Properties predicted by machine learning for known or invented materials.

Task: estimate the ML-r²SCAN+rVV10 result for the Zr (0001)/1L-BiOCl contact.
Answer: work of adhesion W_adh for rigid separation 4.88 J/m^2

Task: estimate the ML-RPBE result for the (3-1-21) surface of Al24Co21Si7GePt3 in R3.
Answer: nitrogen adsorption energy calculated with the RPBE functional -0.42 eV